Co2TlAsSe5 (space group Cmc21), (100) surface, from the bulk band edges
functional: ML-HSE06 hybrid DFT
VBM depth below vacuum: 5.34 eV

ZnCdTeSe (space group P-31m), (2-1-12) surface, from the bulk band edges
functional: ML-r2SCAN+rVV10
VBM depth below vacuum: 5.38 eV

(101) Sr₃Ga₂O₆ surface (space group I4/mmm), from the bulk band edges
functional: ML-r2SCAN meta-GGA
VBM depth below vacuum: 4.78 eV

(110) AgNi(SiO₃)₂ surface (space group C2/c), from the bulk band edges
functional: ML-r2SCAN+U
VBM depth below vacuum: 6.87 eV

(112̄0) YGaO₃ surface (space group R3̄c), from the bulk band edges
functional: ML-HSE06 hybrid DFT
VBM depth below vacuum: 7.81 eV

(111̄) zinc dinitrate surface (space group Cm), from the bulk band edges
functional: ML-HSE06 hybrid DFT
VBM depth below vacuum: 9.10 eV

(112̄2) calcium ethanedioate surface (space group P3̄1c), from the bulk band edges
functional: ML-HSE06 hybrid DFT
VBM depth below vacuum: 7.85 eV

CuAlTeS (space group I212121), (011) surface, from the bulk band edges
functional: ML-HSE06 hybrid DFT
VBM depth below vacuum: 5.74 eV

(111̄) TaBiO₅ surface (space group C2/c), from the bulk band edges
functional: ML-r2SCAN+U
VBM depth below vacuum: 7.36 eV

(001) Ba₄As₂O surface (space group I4/mmm), from the bulk band edges
functional: ML-r2SCAN+rVV10
VBM depth below vacuum: 3.21 eV

(101̄) Cu₂Ge₁₁Bi₂S₁₈ surface (space group Pm), from the bulk band edges
functional: ML-r2SCAN+rVV10
VBM depth below vacuum: 5.17 eV

IrSbSe (space group P213), (210) surface, from the bulk band edges
functional: ML-r2SCAN meta-GGA
VBM depth below vacuum: 5.45 eV

(001) aluminum orthoniobate surface (space group Cmcm), from the bulk band edges
functional: ML-HSE06 hybrid DFT
VBM depth below vacuum: 7.79 eV

(001) LaVS₄ surface (space group P4/nmm), from the bulk band edges
functional: ML-r2SCAN meta-GGA
VBM depth below vacuum: 6.36 eV

(001) RaWO₄ surface (space group I4₁/a), from the bulk band edges
functional: ML-r2SCAN meta-GGA
VBM depth below vacuum: 7.26 eV

(112̄1) W₂Si₃O₁₂ surface (space group P321), from the bulk band edges
functional: ML-HSE06 hybrid DFT
VBM depth below vacuum: 9.72 eV

(001) Cd₂CoO₄ surface (space group Fddd), from the bulk band edges
functional: ML-r2SCAN meta-GGA
VBM depth below vacuum: 6.25 eV

(011̄2) LiRuH₆ surface (space group R3̄), from the bulk band edges
functional: ML-r2SCAN meta-GGA
VBM depth below vacuum: 6.57 eV

(010) Co₂MgO₄ surface (space group C2/m), from the bulk band edges
functional: ML-r2SCAN meta-GGA
VBM depth below vacuum: 5.70 eV

MgCaO2 (space group I41/amd), (116) surface, from the bulk band edges
functional: ML-r2SCAN meta-GGA
VBM depth below vacuum: 4.57 eV

(112) Fe₂(CrO₄)₃ surface (space group Pnna), from the bulk band edges
functional: ML-HSE06 hybrid DFT
VBM depth below vacuum: 9.51 eV

CaZr4(PO4)6 (space group R-3), (10-11) surface, from the bulk band edges
functional: ML-HSE06 hybrid DFT
VBM depth below vacuum: 9.49 eV

(101) CaZnAsF surface (space group P4/nmm), from the bulk band edges
functional: ML-r2SCAN meta-GGA
VBM depth below vacuum: 3.68 eV

RbMgH3 (space group R-3m), (10-14) surface, from the bulk band edges
functional: ML-HSE06 hybrid DFT
VBM depth below vacuum: 5.18 eV

(111) Ba₂CoTaO₆ surface (space group Fm3̄m), from the bulk band edges
functional: ML-r2SCAN+U
VBM depth below vacuum: 4.70 eV

(101̄) KCd(BH₄)Cl₂ surface (space group P2₁/m), from the bulk band edges
functional: ML-r2SCAN meta-GGA
VBM depth below vacuum: 7.26 eV

(100) ZnAl₂SnN₄ surface (space group P4̄2m), from the bulk band edges
functional: ML-HSE06 hybrid DFT
VBM depth below vacuum: 6.32 eV

(110) Rb₃Ca₂PaS₆ surface (space group C2/m), from the bulk band edges
functional: ML-HSE06 hybrid DFT
VBM depth below vacuum: 4.91 eV

(100) C₂H₆O₆Nb₂Pu surface (space group P2₁/c), from the bulk band edges
functional: ML-r2SCAN+rVV10
VBM depth below vacuum: 4.82 eV

(101̄1) RhBO₃ surface (space group R3̄c), from the bulk band edges
functional: ML-r2SCAN meta-GGA
VBM depth below vacuum: 6.14 eV

(011) BaPaBi₂F₁₇ surface (space group P1̄), from the bulk band edges
functional: ML-HSE06 hybrid DFT
VBM depth below vacuum: 11.70 eV

MgHfF6 (space group Fm-3m), (110) surface, from the bulk band edges
functional: ML-HSE06 hybrid DFT
VBM depth below vacuum: 11.92 eV